Surrogate-model predictions

Crystal	Space group	System	Theory	Remark	Result
monoclinic HfO2	-	magnesium incorporated on the hafnium sublattice adjacent to interstitial nickel	ML-hybrid DFT (HSE06)	shallow levels aren't counted	transition level above valence band (+2/+1) 0.21 eV
4H-SiC	-	fluorine incorporated on the silicon sublattice adjacent to the silicon vacancy	ML-predicted hybrid DFT (HSE06)	shallow levels aren't counted	transition level above valence band (+2/+1) 0.65 eV
α-Al2O3	R-3c	Cd on Al's site next to N on O's site	ML-hybrid DFT (HSE06)	shallow levels aren't counted	transition level above valence band (+2/0) 1.69 eV
diamond cubic Si	Fd-3m, cubic	substitutional silver adjacent to substitutional sulfur	ML-predicted hybrid DFT (HSE06)	-	binding energy (positive if they attract) (between neutral defects) 2.43 eV